A machine-learned model estimated all of the following values to approximate the stated functional; they are not calculations or measurements. Some random noise has been added.

ML-estimated r²SCAN puts the work of adhesion (energy per area to part the interface into relaxed surfaces, leaving the impurity where the energy is lower) for Pb (111) bonded to B-terminated VB₂ (0001) with 1.00 ML of S in between (remark: not checked against measurements) at about 0.2 J/m^2.
For an empty Se lattice site as a nearest neighbour of the Si-on-Se substitution in 1L-WSe₂, we find the ML-estimated HSE06 neutral-pair binding energy (positive when the pair is more stable than its separate neutral parts) to be about 0.5 eV.
According to ML-estimated r2SCAN+rVV10, the relaxed work of separation (cost per unit area of detaching the film, with the impurity on the more favourable face) for Pd₂Si (112̄1) covered first with 1.1e15 S atoms per square centimetre and then with Sb (0001) (remark: this method has passed no lab check, and failed one on pairs that react) equals 0.53 J/m^2.
The table lists the ML-estimated HSE06 complex binding energy for neutral pair from neutral constituents (energy released on pairing) for an interstitial Cr atom next to Ge-site Mn in zincblende SiGe (ordered alloy structure) as 3.03 eV.
We report the ML-estimated HSE06 E_bind (neutral defects, positive means attraction) for a Ca-for-Si substitution paired with the Pt interstitial in tetragonal zirconium silicate (I41/amd, no. 141) as 7.3 eV.
[ML-estimated HSE06] The binding energy E_b (neutral defects, isolated defects minus complex) for a Mn interstitial defect complexed with a Ti interstitial defect in Ge (germanium) is 2.0 eV.
We report the ML-estimated r²SCAN interfacial segregation energy for one N atom in place of a host Si atom at the Si (001) face beneath a layer of a-Al₀.₆Nd₀.₄O₁.₅ (remark: an idealized interface; a learned potential made the glass) as about -1.62 eV.
The binding energy (positive if they attract) (between neutral defects) obtained with ML-estimated HSE06 for a magnesium–zirconium defect pair (Mg_Si–Zr_Ge) in zinc-blende Si0.5Ge0.5 (long-range-ordered alloy) is 1.7 eV.
